{"formula": "F-43m AlAs(110) on P3121 AlAsO4(01-12)", "xc": "ML-r²SCAN+rVV10 with HSE06 band edges", "valence offset (film less substrate) [eV]": 3.52}